# Approximate values from a learned model (not calculations)

Crystal  Symmetry  System  Functional  Remark  Result
CaNiMgH6  P-1  -  ML-r2SCAN  without LO-TO splitting  highest Γ-point phonon frequency 1949 1/cm
Hg0.125Cd0.875S0.6875Se0.25Te0.0625/In0.3125Ga0.6875As0.25Sb0.75 heterostructure, coherently strained to (001)-oriented GaSb  -  -  ML-HSE06 + SOC  this method failed a lab check  valence band offset (Hg0.125Cd0.875S0.6875Se0.25Te0.0625 relative to In0.3125Ga0.6875As0.25Sb0.75) -1.32 eV
melt-quenched amorphous 98SiO2–2Y2O3 (mol%)  -  -  ML-r2SCAN with HSE06's shift  a learned potential made the glass; this method failed a lab check  estimated optical band gap E_g from the Tauc plot 7.25 eV
Cu2Ni7Pt  Cm  -  ML-r2SCAN  -  estimated band gap 0.00 eV
aluminum metaborate (AlB3O6)  #176  -  ML-r2SCAN  -  hole effective mass 3.8 mₑ
Tm3Mn9Te8Cl4O36  P21/c  -  ML-r2SCAN+U  -  average electron effective mass 2.8 mₑ
Hf2Zr2ZnRh4(001) surface  #129  -  ML-r2SCAN+rVV10  -  workfunction 4.16 eV
NaCuSe(11-24) surface  #194  -  ML-r2SCAN+rVV10  -  ionisation energy 3.82 eV
Lu9CrSi6SnS5  Immm  (001) surface  ML-r2SCAN  -  surface energy per unit area 0.66 J/m²
PtZnSb(110) surface  #216  -  ML-r2SCAN  -  surface energy per unit area 0.87 J/m²
Dy6Co16Ge7  #225  -  ML-r2SCAN, quasi-harmonic to first order  -  mean linear thermal expansion coefficient at room temperature from r2SCAN 12.0 ppm/°C
LiBi3O4Br2  Amm2  -  ML-r2SCAN  -  G-modulus 26.4 GPa
GaAs/Ga0.8125Al0.1875As heterostructure, coherently strained to (001)-oriented Si0.5Ge0.5  -  -  ML-HSE06 + SOC  this method failed a lab check  valence band offset (GaAs relative to Al0.1875Ga0.8125As) 0.11 eV
Nb2W3V  R-3m  (11-23) surface  ML-r2SCAN  -  workfunction 4.20 eV
Cu(001) on TiSi(001) (FeB structure)  -  -  ML-r2SCAN+rVV10  this method failed a lab check  ideal work of separation 3.08 J/m²
Co(AtO3)2·H2O  P21/c  (010) surface  ML-r2SCAN  -  ionisation energy 5.47 eV
Cu3SbMn2  P63/mmc  (10-10) surface  ML-r2SCAN+rVV10  -  surface energy per unit area 1.22 J/m²
GaSb0.6875As0.3125/Al0.1875In0.8125As heterostructure, coherently strained to (001)-oriented Zn0.25Cd0.75Se  -  -  ML-HSE06 + SOC  this method failed a lab check  valence band offset (GaAs0.3125Sb0.6875 relative to In0.8125Al0.1875As) 0.59 eV
CaLaAgTe<sub>3</sub>  P2<sub>1</sub>/m, monoclinic  substitutional Ce on the Ag site  ML-r2SCAN+rVV10 with HSE06 band edges  further charges may be stable  (+1/0) thermodynamic transition level above the valence band edge 1.07 eV
vanadyl arsenate (VO(AsO4))  #9  -  ML-r2SCAN  -  electronic contribution to the dielectric constant 4.22
ScTcO4(100) surface  #109  -  ML-PBEsol  -  workfunction 5.57 eV
a-Fe72Co18B6Si4  -  -  ML-r2SCAN  a learned potential made the glass; the modulus is about 15% above a fully relaxed glass's  Young's modulus E 155 GPa
melt-quenched amorphous Si0.61La0.25Ti0.14O1.318N0.372  -  -  ML-HSE06  a learned potential made the glass  estimated E_g (with band tails) 3.66 eV
LiSr2SnSe  #194  -  ML-r2SCAN  -  G-modulus 22.5 GPa
CdMg3O4  #8  Cd monovacancy (VCd)  ML-r2SCAN with HSE06 band edges  further charges may be stable  (+1/0) thermodynamic transition level above the valence band edge 0.84 eV
hexagonal LaGa2(10-12)/cubic NdPdBi(100) Schottky contact  -  -  ML-r2SCAN+rVV10 with HSE06 band edges  this method failed a lab check; 4f levels left out  Schottky barrier Φ_n 0.21 eV
Ca3Si8Ge4O27  #2  -  ML-r2SCAN  -  average electron effective mass 0.51 mₑ
crystalline Ag3Ti on top of HfSiO4  -  -  ML-r2SCAN  a learned potential made the glass; this method failed a lab check  effective work function of the metal on the dielectric 4.17 eV
Y3Mg3AuZr2  #189  -  ML-r2SCAN  -  G-modulus 28.8 GPa
Cd3SnO  #221  neutral Cd monovacancy (VCd), in the cadmium-rich limit  ML-r2SCAN+rVV10  -  defect formation energy 0.21 eV
Cu2CaSiS4(010) surface  #7  -  ML-r2SCAN  -  adsorption energy E_ads of O at the r2SCAN level 0.97 eV
RbHgGaF6  #149  -  ML-r2SCAN  -  formation energy -2.51 eV atom⁻¹